a HfGa₃/β-Ga₂O₃(001) Schottky contact was studied in ML-r2SCAN with HSE06 band edges (remark: this method failed a lab check), where its Schottky barrier Φ_n equals 0.08 eV.

Within ML-r2SCAN with HSE06 band edges, a Ni₂B/AlAs(110) Schottky contact (remark: this method failed a lab check) is found to have a Schottky barrier Φ_n of 0.82 eV.